Values estimated by a neural network for real and hypothetical materials

We ran ML-r²SCAN on orthorhombic GaNi4SbPd12 (Cmmm) and found that its reflectivity at 650 nm is 66.5 %.
We ran ML-r²SCAN on orthorhombic BaIrZn2 (Cmcm) and found that its reflectivity at 650 nm is 56.1 %.
We ran ML-r²SCAN on hexagonal La3Mg3RhAu2 (P-62m) and found that its reflectivity at 650 nm is 60.9 %.
When ZrMn7Al14CdCu8 (R32) is calculated with ML-r²SCAN, the reflectivity at 650 nm is 56.1 %.
We ran ML-r²SCAN on monoclinic Y3Co4S8 (C2/m) and found that its reflectivity at 650 nm is 31.5 %.
We ran ML-r²SCAN on monoclinic Ag7Zn2Sr3 (P2/m) and found that its reflectivity at 650 nm is 72.8 %.
We ran ML-r2SCAN+rVV10 on SrAuTe (P-62c) and found that its reflectivity at 650 nm is 32.2 %.
We ran ML-r²SCAN on tetragonal Ni2Au9Ga (I4mm) and found that its reflectivity at 650 nm is 67.7 %.
When tetragonal Ba3Ca12Mg (P4/mmm) is calculated with ML-r²SCAN, the reflectivity at 650 nm is 71.1 %.
We ran ML-r²SCAN on orthorhombic Y3Cu2Si3 (Cmcm) and found that its reflectivity at 650 nm is 47.4 %.
When monoclinic Zr4Co2B2N (P21/c) is calculated with ML-r²SCAN, the reflectivity at 650 nm is 53.5 %.
We ran ML-r²SCAN on rhombohedral Cr2Rh3In2 (R-3m) and found that its reflectivity at 650 nm is 55.5 %.
When rhombohedral Y4ZrV5Co3 (R3m) is calculated with ML-r²SCAN, the reflectivity at 650 nm is 59.3 %.
When tetragonal Y5Al2Ga (I4/mcm) is calculated with ML-r²SCAN, the reflectivity at 650 nm is 57.3 %.
When tetragonal Nb5MoSb2 (P-4m2) is calculated with ML-r²SCAN, the reflectivity at 650 nm is 59.8 %.
We ran ML-r²SCAN on rhombohedral Cu5PdZn2 (R3m) and found that its reflectivity at 650 nm is 78.3 %.